{"compound": "NaDyS2", "space_group": "R-3m", "method": "ML-DFT-HSE06", "optical dielectric constant": 4.7}
{"compound": "GaTeSbO5", "space_group": "P21/c, #14", "method": "ML-r²SCAN+rVV10", "estimated band gap [eV]": 3.3}
{"compound": "BaIn3Cu3Sb6O17", "space_group": "P21/c", "method": "ML-DFT-r2SCAN", "shear modulus [GPa]": 31}
{"compound": "ZrO2 (111) (Fm-3m) with a BaMg2P2 (0001) (P-3m1) overlayer", "method": "ML-r²SCAN+rVV10 with HSE06 band edges", "valence band step from ZrO2 to BaMg2P2 [eV]": 3.3}
{"compound": "ML WSSe (S side down) on an Al (100) electrode", "method": "ML-r²SCAN+rVV10 with HSE06 band edges", "remark": "this method failed a lab check", "electron Schottky barrier [eV]": 0.5}
{"compound": "LiGd3Te3SiO16", "space_group": "P-4, #81", "method": "ML-HSE06, on the structure from r²SCAN", "optical dielectric constant": 3.6}
{"compound": "RbSb2", "space_group": "P63/mmc", "method": "ML-r²SCAN+rVV10", "shear modulus [GPa]": 11}
{"compound": "CoScZrO5", "space_group": "P21, #4", "system": "T = 300 K", "method": "ML-r²SCAN+U", "monoisotopic lattice thermal conductivity [W/mK]": 6}